Estimates from a network trained on simulations for possibly hypothetical materials (not first-principles results).

[ML-r2SCAN] a-Ta22.3Hf5.5Pb2.7O69.5 (remark: a learned potential made the glass): static dielectric constant = 19
[ML-r2SCAN] amorphous Al64Y23Hf13 oxide (remark: a learned potential made the glass): static dielectric constant = 12
[ML-r2SCAN] a-Si27.7Hf8.1Y2.7O33.2N28.3 (remark: a learned potential made the glass): static dielectric constant = 10
[ML-r2SCAN] amorphous Ni76Pb19La5 oxide (remark: a learned potential made the glass): static dielectric constant = 16
[ML-r2SCAN] a-InGeTeSe (atomic ratio In:Ge:Te:Se = 14:25:40:21) (remark: a learned potential made the glass): static dielectric constant = 22
[ML-r2SCAN] a-Hf25Zr6.3Ti2O66.7 (remark: a learned potential made the glass): static dielectric constant = 21
[ML-r2SCAN] amorphous Zn77Sn15P8 oxide (remark: a learned potential made the glass): static dielectric constant = 13
[ML-r2SCAN] a-In22.9Zn10.5W5.4O61.2 (remark: a learned potential made the glass): static dielectric constant = 17
[ML-r2SCAN] amorphous As62Hf15Zn14Ga9 oxide (remark: a learned potential made the glass): static dielectric constant = 10
[ML-r2SCAN] amorphous Sn57In25Al18 oxide (remark: a learned potential made the glass): static dielectric constant = 14
[ML-r2SCAN] a-Zn41Ga7.2O51.8 (remark: a learned potential made the glass): static dielectric constant = 12
[ML-r2SCAN] amorphous Zn49In32Fe12Sn7 oxide (remark: a learned potential made the glass): static dielectric constant = 15